a-NbAsSe (atomic ratio Nb:As:Se = 26:21:53)
functional: ML-r2SCAN meta-GGA
remark: a learned potential made the glass
static dielectric constant ε0: 15.3

amorphous In12S88
functional: ML-r2SCAN meta-GGA
remark: a learned potential made the glass
static dielectric constant ε0: 7.7

a-SiC:H (51 at.% Si, 42 at.% C and 7 at.% H, 2.543 g/cc)
functional: ML-r2SCAN meta-GGA
remark: a learned potential made the glass
static dielectric constant ε0: 12.4

amorphous Ge24Te52Sb24
functional: ML-r2SCAN meta-GGA
remark: a learned potential made the glass
static dielectric constant ε0: 40.4